Approximate values: calculated results with some random noise added.

In approximate r2SCAN, the activation energy of diffusion associated with migration of the Co_Ir–V_Ir pair in fcc iridium (#225) is 4.00 eV.
Question: For migration of the In_Co–V_Co pair in hcp cobalt (#194), what is the activation energy of diffusion in approximate r2SCAN? Answer: 2.00 eV.
For a system consisting of migration of the Pd_Ir–V_Ir pair in fcc iridium (#225), the approximate r2SCAN activation energy of diffusion is about 4.64 eV.
Result for vanadium migration by the vacancy mechanism in Au (Fm-3m, fcc, on Au's site, paired with a vacancy of Au), approximate r2SCAN level, activation energy of diffusion: 1.09 eV.
The short answer is that the approximate r2SCAN activation energy of diffusion for Ga migration by the vacancy mechanism in Cu (Fm-3m, fcc, on Cu's site, paired with a vacancy of Cu) is 2.2 eV.
With exchange and correlation described by approximate r2SCAN, the activation energy of diffusion for migration of the Al_Ru–V_Ru pair in hcp ruthenium metal (#194) is about 4.18 eV.
What does approximate r2SCAN give for the activation energy of diffusion of migration of the Mn_Pt–V_Pt pair in fcc platinum (#225) (remark: In r2SCAN the guest polarises the host, so that the supercell has 16 Bohr magnetons at the lowest form, and 8 at the saddle)? 2.57 eV.
For migration of the Ni_Au–V_Au pair in fcc gold (#225) (remark: 2 of the search's elastic bands or relaxations gave no result, which could hide a lower path), the activation energy of diffusion at the approximate r2SCAN level of theory is about 1.34 eV.
Checked the approximate r2SCAN activation energy of diffusion for migration of the Zn_Ni–V_Ni pair in fcc nickel (#225) and got 3.0 eV.
Going by approximate r2SCAN, the activation energy of diffusion for migration of the Zn_Al–V_Al pair in fcc aluminum (#225) should be about 1.59 eV.
Turning to Mn migration by the vacancy mechanism in Cu (Fm-3m, fcc, on Cu's site, paired with a vacancy of Cu), the approximate r2SCAN activation energy of diffusion amounts to about 1.80 eV.
For the activation energy of diffusion of migration of the Zn_Co–V_Co pair in hcp cobalt (#194), approximate r2SCAN yields about 2.5 eV.
In approximate r2SCAN, the activation energy of diffusion associated with migration of the Zn_Co–V_Co pair in hcp cobalt (#194) is about 2.6 eV.
